# Surrogate-model predictions for materials that may not exist

crystal  symmetry  system  functional  remark  result
CrN5Ta5W  Cmmm, No. 65  (010) surface plane  ML-r2SCAN  -  surface energy σ 1.8 J m-2
Cd3SSe2  Cmc21, No. 36  S–Se antisite pair, charge: 0  ML-r2SCAN  -  formation energy of a pair of neighbouring anti-site defects 0.1 eV
Mo2SVW  P-4, No. 81  -  ML-r2SCAN  -  predicted band gap 0.0 eV
glassy Al-Si-Ti-Sc-O-N (cation ratio Al:Si:Ti:Sc = 45:43:10:2, N/(N+O) = 0.3)  -  -  ML-r2SCAN  a learned potential made the glass  predicted band gap (tail states included) 2.2 eV
cubic NbO(100) on rhombohedral LaCuO2(01-12)  -  -  ML-r2SCAN+rVV10  this method failed a lab check  interface separation energy 2.3 J m-2
RbNaHg2Br6  R-3  -  ML-HSE06  -  predicted band gap 3.4 eV
ScPdZr  Cm  neutral Zr vacancy, Zr-rich  ML-LDA  -  defect formation energy 2.6 eV
face-centered cubic Pb(100) on a vacancy-ordered double perovskite Cs2ZrCl6(110) substrate, coincidence cell 2  -  -  ML-r2SCAN+rVV10 with HSE06 band edges  this method failed a lab check  φ_Bn 0.6 eV
crystalline MoZrN2/a-HfO2 interface, with 2 interfacial O atoms per nm²  -  -  ML-r2SCAN  a learned potential made the glass; this method failed a lab check  eWF 4.3 eV
monolayer ZrNCl on TiC(100)  -  -  ML-r2SCAN+rVV10  -  unrelaxed work of separation W_sep 0.4 J m-2
cubic SrF2(111) on a trigonal BaMg2P2(0001) substrate  -  -  ML-r2SCAN+rVV10 with HSE06 band edges  -  valence band offset (SrF2 relative to BaMg2P2) -6.0 eV
Mg3NZn  Pm-3m, No. 221  Zn–Mg antisite pair, charge: 0  ML-r2SCAN  -  formation energy of a pair of neighbouring anti-site defects 1.1 eV